ML-r2SCAN+rVV10 predicts that body-centered cubic K(110) on body-centered cubic Li(110) (remark: this method failed a lab check) has an ideal work of separation (W_sep) of 0.4 J/m².

ML-r2SCAN+rVV10 gives cubic AuZn(110) on cubic SrPd2(111) (remark: this method failed a lab check) an ideal work of separation (W_sep) of 2.3 J/m².